Estimates from a network trained on simulations for real and hypothetical materials:

Within ML-r²SCAN+rVV10 with HSE06 band edges, a film of cubic TiPtGe(110) on orthorhombic ScAlN<sub>2</sub>(110) [wurtzite (10-10)], coincidence cell 2 is found to have a valence band step from ScAlN<sub>2</sub> to TiPtGe of 2.08 eV.
Within ML-r²SCAN+rVV10 with HSE06 band edges, a film of cubic Mg<sub>3</sub>NF<sub>3</sub>(100) on rhombohedral KErTe<sub>2</sub>(0001), coincidence cell 3 (remark: 4f levels left out) is found to have a valence band step from KErTe<sub>2</sub> to Mg<sub>3</sub>NF<sub>3</sub> of -3.68 eV.
a film of tetragonal InGaP<sub>2</sub>(100) [zincblende (110)] on trigonal BaMg<sub>2</sub>Sb<sub>2</sub>(0001), coincidence cell 2 was studied in ML-r²SCAN+rVV10 with HSE06 band edges, where its valence band step from BaMg<sub>2</sub>Sb<sub>2</sub> to InGaP<sub>2</sub> equals -0.28 eV.
Within ML-r²SCAN+rVV10 with HSE06 band edges, a film of fluorite CaF<sub>2</sub>(110) on cubic InP(100) is found to have a valence band step from InP to CaF<sub>2</sub> of -5.21 eV.
Within ML-r²SCAN+rVV10 with HSE06 band edges, a film of TiO<sub>2</sub>(110) (P4<sub>2</sub>/mnm) on tetragonal CuGaS<sub>2</sub>(101) is found to have a valence band step from CuGaS<sub>2</sub> to TiO<sub>2</sub> of -2.35 eV.
a film of monoclinic CaGa<sub>4</sub>O<sub>7</sub>(100) on tetragonal CuInSe<sub>2</sub>(110), coincidence cell 2 was studied in ML-r²SCAN+rVV10 with HSE06 band edges, where its valence band step from CuInSe<sub>2</sub> to CaGa<sub>4</sub>O<sub>7</sub> equals -2.29 eV.
a film of trigonal MgBr<sub>2</sub>(0001) on wurtz-kesterite Ag<sub>2</sub>ZnSiS<sub>4</sub>(010) was studied in ML-r²SCAN+rVV10 with HSE06 band edges, where its valence band step from Ag<sub>2</sub>ZnSiS<sub>4</sub> to MgBr<sub>2</sub> equals -1.27 eV.
Within ML-r²SCAN+rVV10 with HSE06 band edges, Pnnm CaCl2(100) on P4/nmm LaCuOSe(100) is found to have a valence band step from LaCuOSe to CaCl<sub>2</sub> of -3.52 eV.